formula	symmetry	functional	max. phonon frequency [1/cm]
Zn2K2O3	P21/c, No. 14	ML-DFT-r2SCAN	616
WU3Cs2O12	C2/m, No. 12	ML-r²SCAN+U	885